## YCrC₂(10-10) surface [#194]
ML-DFT-r2SCAN results
work function: 3.00 eV

## Ti₃Mn₂Ge₃(10-13) surface [#193]
ML-DFT-r2SCAN results
work function: 4.08 eV

## Au₂Ru₃(01-13) surface [#164]
ML-DFT-r2SCAN results
work function: 5.04 eV

## ThCo₃(10-10) surface [#194]
ML-DFT-r2SCAN results
work function: 3.18 eV

## Co3GaAl2 [P4/mmm], (001) surface
ML-DFT-r2SCAN results
work function: 4.33 eV

## BaHfZrOs3IrAl2 [Pmmn], (001) surface
ML-DFT-PBEsol results
work function: 2.24 eV

## Ag₃SbCd₂S₆(010) surface [#12]
ML-DFT-r2SCAN results
work function: 5.43 eV

## Cu₃Te₂S(110) surface [#63]
ML-DFT-r2SCAN results
work function: 5.13 eV